compound & space group & functional & remark & result \\
\hline
Li4BaSn4O12 (010) & C2/m & ML-RPBE & - & DFT (RPBE) adsorption energy for O* 2.39 eV \\
hexagonal LaZn5(0001) on cubic CoSi(111) & - & ML-r2SCAN+rVV10 & this method failed a lab check & work of separation (WoS) 3.44 J m-2 \\
K2Lu2MgCdTe6 & Cmcm & ML-r2SCAN+rVV10 & without LO-TO splitting & highest optical phonon frequency at Γ 233 1/cm \\
orthorhombic KNbO3(100) on CsCl-type PrCd(100) & - & ML-r2SCAN+rVV10 & this method failed a lab check & work of separation (WoS) 1.83 J m-2 \\
AlB2-type YSi2(10-10) on a rhombohedral Ga2O3(01-12) substrate & - & ML-r2SCAN+rVV10 with HSE06 band edges & this method failed a lab check & n-SBH 0.61 eV \\
NbPd3 on top of AlGaAs2(110) & - & ML-r²SCAN & - & areal energy density of the interface 0.54 J m-2 \\
Sr6ScAl4IrO15 (010) & Pc & ML-r²SCAN & - & E_vac − E_VBM 4.00 eV \\
SrTi2O5 & Pmmn & ML-r²SCAN & - & electron effective mass 1.45 m_e \\